PdGeAs2 [Pmc21] by ML-r2SCAN meta-GGA => vibrational Helmholtz free energy at 200 K 5.4 meV/atom
hexagonal ZrCoSi [P-62m] by ML-r2SCAN meta-GGA => vibrational Helmholtz free energy at 200 K 29.2 meV/atom
Ag2HgSiTeS3 [Cm] by ML-r2SCAN meta-GGA => vibrational Helmholtz free energy at 200 K -2.8 meV/atom
rhombohedral Sc3SiTe2 [R-3m] by ML-r2SCAN meta-GGA => vibrational Helmholtz free energy at 200 K 10.9 meV/atom
tetragonal Sr2FeAlGe6 [P4/mmm] by ML-r2SCAN+U => vibrational Helmholtz free energy at 200 K -1.8 meV/atom
Sr4GeSb4 [P42/nmc] by ML-r2SCAN+rVV10 => vibrational Helmholtz free energy at 200 K -17.6 meV/atom
orthorhombic RbGeON [Pca21] by ML-r2SCAN meta-GGA => vibrational Helmholtz free energy at 200 K 46.4 meV/atom
tetragonal Rb3MnI5 [I4/mcm] by ML-r2SCAN+U+rVV10 => vibrational Helmholtz free energy at 200 K -42.0 meV/atom
tetragonal BaCaCu2F8 [I-4] by ML-r2SCAN meta-GGA => vibrational Helmholtz free energy at 200 K 25.2 meV/atom
YOs2Ti2 [Fddd] by ML-r2SCAN meta-GGA => vibrational Helmholtz free energy at 200 K 5.7 meV/atom
monoclinic GdCu2F6 [C2/m] by ML-r2SCAN meta-GGA => vibrational Helmholtz free energy at 200 K 20.6 meV/atom
triclinic TiMnPb6Se5S5 [P-1] by ML-r2SCAN meta-GGA => vibrational Helmholtz free energy at 200 K -15.1 meV/atom
monoclinic CuNiO2 [C2/m] by ML-r2SCAN+U => vibrational Helmholtz free energy at 200 K 50.7 meV/atom
Rh2Mn [Fm-3m] by ML-r2SCAN meta-GGA => vibrational Helmholtz free energy at 200 K 12.0 meV/atom
rhombohedral Sc2TeS2 [R-3m] by ML-r2SCAN+rVV10 => vibrational Helmholtz free energy at 200 K 15.5 meV/atom
hexagonal CaGaAsO [P63mc] by ML-r2SCAN meta-GGA => vibrational Helmholtz free energy at 200 K 26.3 meV/atom
KTlBr4 [Pnna] by ML-r2SCAN+rVV10 => vibrational Helmholtz free energy at 200 K -33.5 meV/atom
orthorhombic Rb2CdBr4 [Pnma] by ML-r2SCAN+rVV10 => vibrational Helmholtz free energy at 200 K -38.5 meV/atom
rhombohedral Ca3FeRhO6 [R-3c] by ML-r2SCAN+U => vibrational Helmholtz free energy at 200 K 50.1 meV/atom
ZrNiAs [C2221] by ML-r2SCAN meta-GGA => vibrational Helmholtz free energy at 200 K 11.9 meV/atom
MgCo3(SO4)6 [R3] by ML-r2SCAN meta-GGA => vibrational Helmholtz free energy at 200 K 83.2 meV/atom
Ca2LaSbO6 [P21/c] by ML-r2SCAN meta-GGA => vibrational Helmholtz free energy at 200 K 45.8 meV/atom
BaZn2Ti2O7 [P1] by ML-r2SCAN meta-GGA => vibrational Helmholtz free energy at 200 K 49.6 meV/atom
orthorhombic V3GaC [Cmcm] by ML-r2SCAN meta-GGA => vibrational Helmholtz free energy at 200 K 47.4 meV/atom